Within ML-r²SCAN, a (103)-oriented tetragonal Ti2FeCo5 surface (space group I4/mmm) is found to have a work function of 4.22 eV.

amorphous AlYHfON (18 at.% Al, 17.1 at.% Y, 8.8 at.% Hf, 28.1 at.% O and 28.1 at.% N) was studied in ML-r2SCAN+rVV10 (remark: a learned potential made the glass), where its density equals 5.49 g/cm³.

a ScGe(010) (Cmcm)/CaSnO3(001) (Pnma) stack was studied in ML-r2SCAN+rVV10 with HSE06 band edges (remark: this method failed a lab check), where its electron barrier equals 0.25 eV.

ZrRh3 on Ge(111) was studied in ML-r2SCAN with HSE06 band edges (remark: this method failed a lab check), where its electron barrier equals 0.62 eV.

amorphous Ca-H-Ni (34 at.% H and 29 at.% Ni, balance Ca, 2.464 g/cc) was studied in ML-r2SCAN+rVV10 (remark: a learned potential made the glass), where its formation energy equals -0.19 eV/atom.

The Li_{Cd} defect in triclinic ordered CdSn0.5Ge0.5As2 (space group P-1) was studied in ML-DD-RSH-CAM (remark: further charges may be stable), where its transition level above valence band (0/-1) equals 0.00 eV.

Te migration by the vacancy mechanism in HfTe (space group P4/nmm) (path: the easiest) was studied in ML-r2SCAN on a learned potential's paths, where its migration barrier equals 1.60 eV.

The (001) surface of BaTb2S4 (space group Pnma) was studied in ML-r²SCAN (remark: 4f levels left out), where its ionization energy equals 5.90 eV.

Within ML-r²SCAN, monoclinic YSiZn (space group C2/m) is found to have a plasma frequency of 3.29 eV.

Within ML-r2SCAN+rVV10 with HSE06 band edges, Ag(001) on NaCl(001) (rock salt structure) is found to have an electron barrier of 2.63 eV.

monoclinic MgCd2Cl6 (space group C2/m) was studied in ML-r2SCAN+rVV10, where its hole mass equals 2.27 m_e.

Within an ML model of the study of adsorption in HSE06 (starting from r2SCAN+rVV10's structures), a (100)-oriented monoclinic Ag2HgGeSe2S2 surface (space group C2) is found to have an adsorption energy of CO by HSE06 of -0.15 eV.

rhombohedral Hg3Ga8Se16 (space group R3m) was studied in ML-r2SCAN+rVV10, where its shear modulus equals 18.1 GPa.

Within ML-r²SCAN, ScGa2/AlGaN2(0001) is found to have an interface energy of 0.58 J/m².

V_{Ge} migration in orthorhombic ScGe2 (space group Cmcm) (path: the easiest) was studied in ML-r2SCAN on a learned potential's paths, where its migration barrier equals 0.35 eV.

Within ML-r²SCAN, tetragonal HfFe6AgGe4B (space group P4/nmm) (remark: without LO-TO splitting) is found to have a top optical phonon of 547 cm-1.

the CdZnTe2(100) (P-4m2) [zincblende (110)]/SiO2(10-10) (P3_221) interface, fit 2 was studied in ML-r2SCAN+rVV10 with HSE06 band edges, where its valence offset (film less substrate) equals 3.58 eV.

Sr3Bi2V3O14 (space group P-1) was studied in ML-r²SCAN (remark: without LO-TO splitting), where its top optical phonon equals 888 cm-1.

tetragonal ordered Mg0.8Zn0.2O (space group I4) was studied in ML-r²SCAN, where its static permittivity equals 12.1.

Within ML-r²SCAN, amorphous SiO2/HfO2 with a mixed-oxide dipole layer (50% Ba, 50% Rb) (remark: a learned potential made the glass; this method failed a lab check; the HfO2 is largely crystalline) is found to have a threshold shift of -1.798 V.

GaN(110) (F-43m) on NdCd(111) (Pm-3m) was studied in ML-r2SCAN+rVV10 (remark: this method failed a lab check), where its work of separation equals 2.35 J/m².

Within ML-r2SCAN+rVV10, hexagonal LiGeSi2P3 (space group P6_3/m) is found to have a shear modulus of 16.1 GPa.

Within ML-RPBE, the (51-1) surface of Pd8Ge2Sb (space group C2/m) is found to have an adsorption energy of O by RPBE of 1.38 eV.

tetragonal Na3CdBr5 (space group I4/mcm) was studied in ML-r2SCAN+rVV10, where its mean electron mass equals 0.39 m_e.